Machine-learning estimates for possibly hypothetical materials (not first-principles results):

ZnMnO2 in No. 33
functional: ML-r2SCAN
direction-averaged phonon thermal conductivity of the isotopically pure crystal at 300 K from the Boltzmann transport equation with r2SCAN: 19.8 W/(m K)

ZnVCr2F8 in C2/m, at 300 K
functional: ML-r2SCAN+U
κ_lat without phonon-isotope scattering: 4.7 W/(m K)

Cs2SnAs2O6 in No. 164, calculated at 300 K
functional: ML-r2SCAN
κ_lat without phonon-isotope scattering: 2.64 W/(m K)

ZnMnIn2O6 in R3
functional: ML-r2SCAN
direction-averaged phonon thermal conductivity of the isotopically pure crystal at 300 K from the Boltzmann transport equation with r2SCAN: 6.9 W/(m K)

Ru2AsP3 in No. 6, temperature: 300
functional: ML-r2SCAN+rVV10
direction-averaged phonon thermal conductivity of the isotopically pure crystal at 300 K from the Boltzmann transport equation with r2SCAN: 35 W/(m K)

BP3O9 in Cc, at 300 K
functional: ML-r2SCAN
κ_lat without phonon-isotope scattering: 3.9 W/(m K)

RbK2TcO4 in No. 121, temperature: 300
functional: ML-r2SCAN
direction-averaged phonon thermal conductivity of the isotopically pure crystal at 300 K from the Boltzmann transport equation with r2SCAN: 0.97 W/(m K)

ZnInAsTe in No. 160, calculated at 300 K
functional: ML-r2SCAN+rVV10
κ_lat without phonon-isotope scattering: 12.5 W/(m K)

SnTeP2PbO10 in No. 2
functional: ML-r2SCAN
direction-averaged phonon thermal conductivity of the isotopically pure crystal at 300 K from the Boltzmann transport equation with r2SCAN: 1.50 W/(m K)

cesium hexachlorotechnetate in No. 225, calculated at 300 K
functional: ML-r2SCAN+rVV10
κ_lat without phonon-isotope scattering: 0.93 W/(m K)

Ga2As2W2O11 in No. 1, calculated at 300 K
functional: ML-r2SCAN
κ_lat without phonon-isotope scattering: 3.9 W/(m K)

zinc silicon phosphide in No. 115, calculated at 300 K
functional: ML-r2SCAN
κ_lat without phonon-isotope scattering: 44 W/(m K)